crystal  space group  method  infrared intensity sum [km/mol]
CsGdZnSe3  Cmcm  ML-r²SCAN  980